{"formula": "CCrW2O8", "sg": "P-1, triclinic", "case": "(010)-oriented surface, from the bulk band edges", "xc": "ML-r2SCAN", "VBM depth below vacuum [eV]": 6.24}
{"formula": "MgIn2SnSb4", "sg": "I-42m, tetragonal", "case": "(102)-oriented surface, from the bulk band edges", "xc": "ML-HSE06", "VBM depth below vacuum [eV]": 4.98}
{"formula": "BaSn(GaO3)2", "sg": "R-3, rhombohedral", "case": "(0001)-oriented surface, from the bulk band edges", "xc": "ML-HSE06", "VBM depth below vacuum [eV]": 4.64}
{"formula": "Li2WS4", "sg": "I-42m, tetragonal", "case": "(110)-oriented surface, from the bulk band edges", "xc": "ML-r2SCAN+rVV10", "VBM depth below vacuum [eV]": 6.42}
{"formula": "ZnP2S6", "sg": "C2/c, monoclinic", "case": "(010)-oriented surface, from the bulk band edges", "xc": "ML-HSE06", "VBM depth below vacuum [eV]": 6.87}
{"formula": "Mo2Si4O7(PO4)4", "sg": "P-1", "case": "(010) surface, from the bulk band edges", "xc": "ML-r2SCAN+U", "VBM depth below vacuum [eV]": 7.67}
{"formula": "ZnNbF6", "sg": "Fm-3m, cubic", "case": "(111)-oriented surface, from the bulk band edges", "xc": "ML-r2SCAN", "VBM depth below vacuum [eV]": 4.89}
{"formula": "AlP", "sg": "F-43m", "case": "(110) surface, from the bulk band edges", "xc": "ML-r2SCAN", "VBM depth below vacuum [eV]": 5.92}
{"formula": "CsInSiS4", "sg": "P2_12_12_1, orthorhombic", "case": "(011)-oriented surface, from the bulk band edges", "xc": "ML-r2SCAN+rVV10", "VBM depth below vacuum [eV]": 5.94}
{"formula": "Ca3P4", "sg": "Fdd2, orthorhombic", "case": "(130)-oriented surface, from the bulk band edges", "xc": "ML-HSE06", "VBM depth below vacuum [eV]": 4.24}
{"formula": "SrCo(SeO4)2", "sg": "R-3", "case": "(0001) surface, from the bulk band edges", "xc": "ML-r2SCAN+U", "VBM depth below vacuum [eV]": 5.68}
{"formula": "LaCrO4(OH)", "sg": "P21/c", "case": "(100) surface, from the bulk band edges", "xc": "ML-r2SCAN+rVV10", "VBM depth below vacuum [eV]": 7.56}
{"formula": "AgFeSi2O6", "sg": "C2/c, monoclinic", "case": "(010)-oriented surface, from the bulk band edges", "xc": "ML-HSE06", "VBM depth below vacuum [eV]": 7.43}
{"formula": "MgZr(AsO4)2", "sg": "I-4m2", "case": "(332) surface, from the bulk band edges", "xc": "ML-HSE06", "VBM depth below vacuum [eV]": 9.04}
{"formula": "Rb2BiMnO4", "sg": "P2_1/m, monoclinic", "case": "(201)-oriented surface, from the bulk band edges", "xc": "ML-r2SCAN+U", "VBM depth below vacuum [eV]": 3.48}
{"formula": "Sc2SiO5", "sg": "C2/c", "case": "(110) surface, from the bulk band edges", "xc": "ML-HSE06", "VBM depth below vacuum [eV]": 8.66}